ML-r2SCAN+rVV10 predicts that Fr2RbYbBr6 (space group Fm-3m) has an electron band mass of 19.2 m_e.
ML-r2SCAN predicts that strontium nitride fluoride (space group Fd-3m) has an electron band mass of 0.41 m_e.
ML-r2SCAN gives Mg4MnSe5 (space group C2/m) an electron band mass of 0.44 m_e.
ML-r2SCAN predicts that LiIrS2 (space group C2/m) has an electron band mass of 0.64 m_e.
ML-r2SCAN predicts that Sr4Ti2SiGeO12 (space group P4/mmm) has an electron band mass of 0.75 m_e.
ML-r2SCAN gives Tl2CuBiO3F2 (space group C2/m) an electron band mass of 0.77 m_e.
ML-r2SCAN gives Ca8TeP4Se (space group I4/mmm) an electron band mass of 0.55 m_e.
ML-r2SCAN predicts that AgCuCl3 (space group C2/c) has an electron band mass of 11.8 m_e.
ML-r2SCAN+rVV10 predicts that SbO(SO4)F (space group P2_1/c) has an electron band mass of 0.65 m_e.
ML-r2SCAN+rVV10 predicts that C12H8Sc2N4Co (space group Fdd2) has an electron band mass of 6.4 m_e.
ML-r2SCAN+rVV10 predicts that YSeI (space group Pmmn) has an electron band mass of 0.93 m_e.
ML-r2SCAN+rVV10 predicts that K3Y3MgCl14 (space group P-3c1) has an electron band mass of 5.2 m_e.